A fitted model's guesses (not first-principles results).

- LiSr2SiCl in P6_3/mmc, #194: ML-HSE06 estimated band gap Eg 0.7 eV
- Cs4Ca2SnP4 in Cc: ML-HSE06 estimated band gap Eg 1.8 eV
- HoCd3P3 in P6_3/mmc, #194: ML-HSE06 (remark: 4f levels left out) estimated band gap Eg 1.2 eV
- Al(SCN)3 in P-31m, #162: ML-HSE06 estimated band gap Eg 3.3 eV
- Li5Ge2BAs3Ir2 in Pmm2: ML-HSE06 estimated band gap Eg 0.0 eV
- Ce2Tl4Cl3F9 in Immm, #71: ML-HSE06 estimated band gap Eg 2.4 eV
- La4Pr4Cu4Se3S9 in P-1, #2: ML-HSE06 (remark: 4f levels left out) estimated band gap Eg 0.9 eV
- CsRb2Sr2F7 in I4/mmm: ML-HSE06 estimated band gap Eg 7.6 eV
- RaHg2Se3S2 in Cmmm: ML-DD-RSH-CAM with spin-orbit coupling estimated band gap Eg 2.2 eV
- Ca4Be3CdI16 in Pnma, #62: ML-HSE06 estimated band gap Eg 3.8 eV
- CaAl2ThO6 in Pmc2_1, #26: ML-HSE06 estimated band gap Eg 6.4 eV
- B21H18S7 in P1, #1: ML-HSE06 estimated band gap Eg 3.8 eV
- BaSrW2O2N4 in Pmm2, #25: ML-HSE06 estimated band gap Eg 1.7 eV
- Be12GaAl3Sb8Te10 in P1, #1: ML-G0W0 with spin-orbit coupling estimated band gap Eg 1.7 eV
- C2HO2Cl3 in P2_1/c, #14: ML-HSE06 estimated band gap Eg 6.0 eV
- Sr3SnTe4 in Pm-3m, #221: ML-HSE06 estimated band gap Eg 1.0 eV